# Learned estimates of DFT results

Neutral Vac_Au in SrYbIn2Au5 [P2/m] (Au-rich) was studied in ML-r²SCAN, where its formation energy equals 0.71 eV. Within ML-r²SCAN, neutral Vac_Hf in Na3HfTa3PtO10 [P-1] (Hf-rich) is found to have a formation energy of 8.24 eV. Within ML-r²SCAN, neutral Vac_Au in Sr4Cu2Au5 [P2/m] (Au-rich) is found to have a formation energy of 1.06 eV. Neutral Vac_Sr in Sr5Mg4 [P63/mcm] (Sr-rich) was studied in ML-r²SCAN, where its formation energy equals 1.02 eV. Neutral Vac_N in LuWN3 [Pna21] (N-rich) was studied in ML-r²SCAN, where its formation energy equals 2.24 eV. Within ML-r²SCAN, neutral Va_Ag in LiV2Ag3 [Cmcm] (Ag-rich) is found to have a formation energy of 0.96 eV. Neutral Vac_Co in ScCo4Zn [F-43m] (Co-rich) was studied in ML-r²SCAN, where its formation energy equals 1.14 eV. A neutral Se vacancy in SnCr4Se8 [F-43m] (Se-rich) was studied in ML-r2SCAN+rVV10, where its formation energy equals 1.84 eV. Within ML-r²SCAN, neutral Vac_Fe in Fe6Ga2B [Fm-3m] (Fe-rich) is found to have a formation energy of 0.97 eV. Within ML-r²SCAN, a neutral Ga vacancy in ZrCuGa [P-62m] (Ga-rich) is found to have a formation energy of 2.91 eV. Within ML-r²SCAN, neutral Vac_Mg in Ba8Mg2In [C2/m] (Mg-rich) is found to have a formation energy of 0.30 eV. Neutral Vac_La in La2Ru3Ge5 [Ibam] (La-rich) was studied in ML-r²SCAN, where its formation energy equals 4.59 eV. Neutral Vac_Ti in Ag2HgTiSe3S [C2/m] (Ti-rich) was studied in ML-r2SCAN+rVV10, where its formation energy equals 5.51 eV. Neutral Vac_As in KSrRu3As3 [P4/nmm] (As-rich) was studied in ML-r2SCAN+rVV10, where its formation energy equals 4.11 eV. Neutral Vac_S in AgPS [Pbcn] (S-rich) was studied in ML-r2SCAN+rVV10, where its formation energy equals 1.42 eV. Neutral Vac_S in olivine Fe2SiS4 (S-rich) was studied in ML-r2SCAN+rVV10, where its formation energy equals 2.86 eV. A neutral O vacancy in NiHf(BO3)2 [R-3] (O-rich) was studied in ML-r2SCAN+U, where its formation energy equals 6.95 eV. Within ML-r2SCAN+rVV10, neutral Vac_Te in ZrNiTe5 [Cmcm] (Te-rich) is found to have a formation energy of 1.16 eV. Within ML-r²SCAN, neutral Vac_Th in ThCuSi2 [P4/nmm] (Th-rich) is found to have a formation energy of 4.30 eV. Neutral Vac_K in K9La8Sm3Si2Sb8 [P-3m1] (K-rich) was studied in ML-r²SCAN, where its formation energy equals 0.54 eV. Within ML-r2SCAN+rVV10, neutral Vac_Se in CdGa4As4Se [R3m] (Se-rich) is found to have a formation energy of 2.25 eV. Within ML-r²SCAN, a neutral Ag vacancy in LiTl3Ag2Cd2Hg2S10 [C222] (Ag-rich) is found to have a formation energy of 1.39 eV. Within ML-r2SCAN+rVV10, neutral Vac_Te in Mg3ZnIn8Te16 [P-1] (Te-rich) is found to have a formation energy of 1.75 eV. Within ML-r²SCAN, neutral Vac_Y in YNi5Al2 [I4/mmm] (Y-rich) is found to have a formation energy of 2.91 eV.